Neither calculated nor measured, every value below is a machine-learned model's estimate of what the named method would find. Some random noise has been added.

The ML-estimated HSE06 functional places the defect binding energy (pair and separate parts all uncharged, positive means bound) for the first-neighbour pair formed by substitutional O on the Si site and vanadium at an interstitial site in SiGe (F-43m) at 2.5 eV.
The binding energy (neutral pair relative to its separate neutral parts, positive if bound) that ML-estimated HSE06 assigns to the Pt-on-Ge substitution immediately neighbouring Co on a host lattice site in Ge (Fd-3m) is 0.5 eV.
[ML-estimated HSE06] The neutral complex binding energy for the O interstitial in the first coordination shell of an interstitial W atom in germanium is 0.4 eV.
ML-estimated HSE06 | the defect in silicon made by adding interstitial Zr to the vacancy-dopant cluster As2V | interstitial trapping energy (energy before capture minus energy after, neutral charge states throughout) | 2.1 eV
Based on ML-estimated HSE06, the sequential binding energy (energy with which the preformed neutral cluster holds one further neutral interstitial) for a single Cu interstitial added to a complex of one vacancy and four Te on adjoining lattice sites in Ge is estimated at 1.3 eV.
Entry for a pair of adjacent defects in SiGe, ordered as zinc blende (the real alloy is random) comprising substitutional In on the Si site and one O atom in an interstitial position: ML-estimated HSE06 neutral-pair binding energy (positive when the pair is more stable than its separate neutral parts) = 0.33 eV.
The entry for the 1NN complex of the La-on-Si substitution with one Co atom in an interstitial position in silicon records the ML-estimated HSE06 neutral complex binding energy as 2.2 eV.
For substitutional Se on the Si site with substitutional Ru on the Si site as its nearest neighbour in SiGe, ordered as zinc blende (the real alloy is random), the neutral complex binding energy at the ML-estimated HSE06 level of theory is about 1.4 eV.
Turning to substitutional Be on the Ge site and the P-on-Ge substitution on neighbouring sites in SiGe, ordered as zinc blende (the real alloy is random), the ML-estimated HSE06 pair dissociation energy (energy needed to split the neutral pair into isolated neutral defects) amounts to 1.5 eV.
For a system consisting of substitutional O on the Si site in the first coordination shell of one Nb atom in an interstitial position in SiGe, the ML-estimated HSE06 defect binding energy (pair and separate parts all uncharged, positive means bound) is 2.49 eV.
